None of the values below was calculated or measured; each is a machine-learned estimate of what the named method would yield. Some random noise has been added.

System: a film of Mo(110) on TaN-terminated Ta2N(10-11) with a sheet density of 4.9e14 N atoms per cm² at the interface (remark: not checked against measurements); functional: ML-estimated r2SCAN; relaxed adhesion energy (work per area to split the interface, minimized over which surface keeps the impurity): 2.7 J/m2.
System: the W(110)/Ta2C(01-11) stack with H impurities at 1.0e15 cm⁻² between the layers (remark: not checked against measurements); functional: ML-estimated r2SCAN; relaxed adhesion energy (work per area to split the interface, minimized over which surface keeps the impurity): about 2.9 J/m2.
This section concerns In(101) bonded to NiSi2(110) with 2.9e14 atoms/cm² of N in between (remark: not checked against measurements), whose work of separation in ML-estimated r2SCAN is about 0.8 J/m2.
The work of separation (relaxed separated slabs minus the joined interface, per unit area, with the impurity on its preferred side) for Sn(100) in contact with ReB2(11-20) across an interface containing a sheet density of 5.3e14 Cl atoms per cm² (remark: not checked against measurements), according to ML-estimated r2SCAN, is 0.6 J/m2.
At the ML-estimated r2SCAN+rVV10 level, the work of separation for Ni2Si(210) covered first with 4.8 atoms of B per square nanometre and then with Fe(110) (remark: this method has passed no lab check, and failed one on pairs that react) is 4.3 J/m2.
For a system consisting of LiF(001) covered first with 3.2e14 atoms/cm² of B and then with Co(0001) (remark: not checked against measurements), the ML-estimated r2SCAN relaxed separation energy per unit area is about 0.2 J/m2.
We report the ML-estimated r2SCAN film-substrate work of separation (including relaxation, with the impurity remaining on the surface where it is more stable) for Pd(111) on MoB2(10-14) with a sheet density of 2.9e14 Zr atoms per cm² where the two meet (remark: not checked against measurements) as about 2.70 J/m2.
Within the ML-estimated r2SCAN approximation, the relaxed work of adhesion for the Ta(110)/baddeleyite-type HfO2(-111) stack with Cr at 4.6 atoms per nm² between the layers (remark: not checked against measurements) takes the value 1.25 J/m2.
Entry for CuAu(101) on B-terminated NbB2(0001) with 1.1e15 atoms/cm² of Cl where the two meet (remark: this method has passed no lab check, and failed one on pairs that react): ML-estimated r2SCAN+rVV10 relaxed film-substrate work of separation = 1.3 J/m2.
The relaxed work of separation for an interface holding an amount of N equivalent to 0.82 ML between Ag(001) and Ta-terminated Ta2AlC(0001) (remark: not checked against measurements), according to ML-estimated r2SCAN, is about 1.2 J/m2.
The work of adhesion (energy per area to part the interface into relaxed surfaces, leaving the impurity where the energy is lower) that ML-estimated r2SCAN+rVV10 assigns to Co-terminated CoSi(111) covered first with 4.5e14 atoms/cm² of O and then with CoAl(110) (remark: this method has passed no lab check, and failed one on pairs that react) is 2.04 J/m2.
With ML-estimated r2SCAN+rVV10, the relaxed adhesion energy (work per area to split the interface, minimized over which surface keeps the impurity) for the TiN(001)/α-cristobalite-type SiO2(001) stack with S at 6.3 atoms per nm² between the layers (remark: this method failed a lab check: a work of adhesion's change between two substrates) is 1.5 J/m2.
